According to ML-DFT (r2SCAN), SrLaMo6Ir2Pt2 (Cmmm) has an elastic stiffness constant C$_{44}$ of 60.4 GPa.
According to ML-r2SCAN+rVV10, AgIn$_5$Se$_8$ (No. 111) has a zero-point energy of 24.2 meV/atom.
At the ML-r2SCAN with HSE06 band edges level, Sn on Bi's site in Ca3BiN (Pm-3m) (in the growth that favours it most) (remark: further charges may be stable) shows an E$_{form}$ at the VBM (q = +1) of 0.79 eV.
At the ML-r2SCAN+rVV10 level, amorphous K$_{0.49}$Zn$_{0.35}$Si$_{0.16}$O$_{0.92}$ (remark: a learned potential made the glass) shows an average cation coordination number of 4.90.